Predictions of a model fitted to DFT (not simulated directly).

ML-r²SCAN+rVV10 with HSE06 band edges run on Fe4N(100)/PbSe(100) interface (remark: this method failed a lab check) finished: n-type barrier height = -0.21 eV